Estimates from a network trained on simulations for real and hypothetical materials.

We ran ML-r2SCAN on BaAu2Si2O7 (space group #121) and found that its effective hole mass is 2.98 mₑ.